Values estimated by a neural network:

crystal; theory; remark; valence band lineup (first layer measured from the second layer) [eV]
gallium antimonide/Al₀.₂₅Ga₀.₇₅As₀.₃₇₅P₀.₆₂₅ heterojunction, strained to GaAs (001); ML-HSE06 with spin–orbit coupling; this method failed a lab check; 1.44
In₀.₁₂₅Al₀.₈₇₅As₀.₂₅Sb₀.₇₅/Al₀.₁₂₅Ga₀.₈₇₅As₀.₂₅Sb₀.₇₅ heterojunction, strained to GaSb (001); ML-HSE06 with spin–orbit coupling; this method failed a lab check; -0.40
Cd0.75Mg0.25S/In0.5Ga0.5As0.875P0.125 on InP(110); ML-HSE06 with spin–orbit coupling; this method failed a lab check; -1.57
Ga₀.₄₃₇₅Al₀.₅₆₂₅Sb/In₀.₅Al₀.₂₅Ga₀.₂₅As heterojunction, strained to Al₀.₇₅Ga₀.₂₅Sb (001); ML-HSE06 with spin–orbit coupling; this method failed a lab check; 0.26
In₀.₅Al₀.₁₈₇₅Ga₀.₃₁₂₅As/aluminum arsenide heterojunction, strained to In₀.₁₂₅Al₀.₈₇₅As (001); ML-HSE06 with spin–orbit coupling; this method failed a lab check; 0.55
Ga₀.₄₃₇₅In₀.₅₆₂₅P/In₀.₃₇₅Al₀.₆₂₅As₀.₆₈₇₅Sb₀.₃₁₂₅ heterojunction, strained to Si₀.₈₇₅Sn₀.₁₂₅ (110); ML-HSE06 with spin–orbit coupling; this method failed a lab check; -0.81
Ga₀.₅In₀.₅P/AlP₀.₈₇₅As₀.₁₂₅ heterojunction, strained to AlAs (001); ML-HSE06 with spin–orbit coupling; this method failed a lab check; 0.35
Ga₀.₅₆₂₅Al₀.₄₃₇₅As/In₀.₁₂₅Al₀.₈₇₅As₀.₉₃₇₅P₀.₀₆₂₅ heterojunction, strained to In₀.₂₅Al₀.₇₅As (001); ML-HSE06 with spin–orbit coupling; this method failed a lab check; 0.30
In₀.₃₇₅Al₀.₃₇₅Ga₀.₂₅P₀.₉₃₇₅Sb₀.₀₆₂₅/Si₀.₂₈₁₂₅Ge₀.₆₅₆₂₅Sn₀.₀₆₂₅ heterojunction, strained to Si₀.₄₀₆₂₅Ge₀.₅₉₃₇₅ (001); ML-HSE06 with spin–orbit coupling; this method failed a lab check; -0.86
InSb₀.₆₂₅P₀.₃₇₅/In₀.₁₂₅Al₀.₁₈₇₅Ga₀.₆₈₇₅Sb heterojunction, strained to GaSb (001); ML-HSE06 with spin–orbit coupling; this method failed a lab check; -0.07
InP₀.₀₆₂₅As₀.₉₃₇₅/AlSb₀.₂₅As₀.₇₅ heterojunction, strained to InP (110); ML-HSE06 with spin–orbit coupling; this method failed a lab check; 0.31
zinc telluride/In₀.₈₇₅Ga₀.₁₂₅As₀.₂₅P₀.₇₅ heterojunction, strained to InP (001); ML-HSE06 with spin–orbit coupling; this method failed a lab check; 0.41
In₀.₄₃₇₅Ga₀.₅₆₂₅As₀.₄₃₇₅Sb₀.₅₆₂₅/In₀.₃₇₅Al₀.₆₂₅As₀.₄₃₇₅Sb₀.₅₆₂₅ heterojunction, strained to GaSb (001); ML-HSE06 with spin–orbit coupling; this method failed a lab check; 0.28
Ga₀.₉₃₇₅Al₀.₀₆₂₅N/In₀.₂₅Al₀.₁₂₅Ga₀.₆₂₅N heterojunction, strained to GaN (0001); ML-HSE06 with spin–orbit coupling; this method failed a lab check; -0.24
In₀.₂₅Al₀.₆₈₇₅Ga₀.₀₆₂₅As/Ga₀.₃₇₅Al₀.₆₂₅As heterojunction, strained to AlAs (001); ML-HSE06 with spin–orbit coupling; this method failed a lab check; 0.06
Ga₀.₀₆₂₅Al₀.₉₃₇₅Sb/gallium antimonide heterojunction, strained to InAs (110); ML-HSE06 with spin–orbit coupling; this method failed a lab check; -0.40
germanium/GaSb₀.₅₆₂₅As₀.₄₃₇₅ heterojunction, strained to GaAs (001); ML-HSE06 with spin–orbit coupling; this method failed a lab check; -0.11
CdSe0.125Te0.875/Cd0.625Mg0.375Te on CdTe(001); ML-HSE06 with spin–orbit coupling; this method failed a lab check; 0.21
In0.375Ga0.625As0.3125P0.6875/Al0.875Ga0.125Sb on InAs(110); ML-HSE06 with spin–orbit coupling; this method failed a lab check; -0.27
indium phosphide/Ga₀.₇₅In₀.₂₅As heterojunction, strained to GaAs (110); ML-HSE06 with spin–orbit coupling; this method failed a lab check; -0.35
Al₀.₀₆₂₅Ga₀.₉₃₇₅As₀.₆₂₅P₀.₃₇₅/GaAs₀.₅₆₂₅P₀.₃₁₂₅Sb₀.₁₂₅ heterojunction, strained to GaAs (001); ML-HSE06 with spin–orbit coupling; this method failed a lab check; -0.22
Mg₀.₆₈₇₅Hg₀.₃₁₂₅S/Al₀.₃₇₅In₀.₆₂₅P heterojunction, strained to Si₀.₀₃Ge₀.₉₇ (001); ML-HSE06 with spin–orbit coupling; this method failed a lab check; -1.02
Cd₀.₆₈₇₅Zn₀.₃₁₂₅Se/AlSb₀.₈₇₅As₀.₁₂₅ heterojunction, strained to InP (001); ML-HSE06 with spin–orbit coupling; this method failed a lab check; -1.28
ZnTe₀.₈₁₂₅S₀.₁₈₇₅/In₀.₈₁₂₅Al₀.₁₂₅Ga₀.₀₆₂₅P heterojunction, strained to InP (001); ML-HSE06 with spin–orbit coupling; this method failed a lab check; 0.37
In₀.₂₅Al₀.₃₇₅Ga₀.₃₇₅As/Zn₀.₁₂₅Cd₀.₅₆₂₅Mg₀.₃₁₂₅S₀.₅Se₀.₅ heterojunction, strained to InP (001); ML-HSE06 with spin–orbit coupling; this method failed a lab check; 1.25
aluminum antimonide/Ga₀.₁₂₅Al₀.₈₇₅Sb heterojunction, strained to InAs (110); ML-HSE06 with spin–orbit coupling; this method failed a lab check; -0.06
zinc telluride/Mg₀.₅₆₂₅Cd₀.₄₃₇₅Se heterojunction, strained to InAs (001); ML-HSE06 with spin–orbit coupling; this method failed a lab check; 1.24
Cd₀.₅Hg₀.₅S/Al₀.₆₂₅In₀.₃₇₅As heterojunction, strained to AlAs₀.₅₆₂₅Sb₀.₄₃₇₅ (001); ML-HSE06 with spin–orbit coupling; this method failed a lab check; -0.66
Mg₀.₅Zn₀.₅Se/Ge₀.₉₆₈₇₅Si₀.₀₃₁₂₅ heterojunction, strained to Si₀.₁₂₅Ge₀.₈₇₅ (001); ML-HSE06 with spin–orbit coupling; this method failed a lab check; -1.88
Ga₀.₅In₀.₅P/Al₀.₇₅Ga₀.₂₅As₀.₈₇₅P₀.₁₂₅ heterojunction, strained to InP (110); ML-HSE06 with spin–orbit coupling; this method failed a lab check; -0.02
gallium nitride/Zn₀.₇₅Mg₀.₂₅O heterojunction, strained to ZnO (0001); ML-HSE06 with spin–orbit coupling; this method failed a lab check; 0.20
In₀.₆₈₇₅Al₀.₁₈₇₅Ga₀.₁₂₅As/Cd₀.₄₃₇₅Mg₀.₅₆₂₅S₀.₂₅Se₀.₇₅ heterojunction, strained to GaAs₀.₁₂₅Sb₀.₈₇₅ (001); ML-HSE06 with spin–orbit coupling; this method failed a lab check; 1.30